crystal	symmetry	functional	electron-phonon resistivity at 300 K [μΩ cm]
TaRh3	Pm-3m, cubic	ML-r²SCAN	8
SrMg2Au	Cmcm, orthorhombic	ML-PBEsol + spin-orbit coupling	21
Tm4Ga3Se	Cmmm	ML-r²SCAN	51
Li2Pt5Al	Immm, orthorhombic	ML-r²SCAN	13
Tm4Ti9Be3Ni2	R-3, rhombohedral	ML-r²SCAN	179
SmIrSn	P-62m, hexagonal	ML-r²SCAN	70
Ti5Si2Bi	I4/mcm, tetragonal	ML-PBEsol	72
ordered Zr0.25Ti0.75N	Cmmm, orthorhombic	ML-PBEsol	17
HfCu2	Fd-3m, cubic	ML-r²SCAN	32
MgMn4Sn6	I-42m, tetragonal	ML-r²SCAN	119
Ba2Ru2As2N	P4/m, tetragonal	ML-r²SCAN	54
Pb2Sc3Se5	R-3m	ML-r²SCAN	77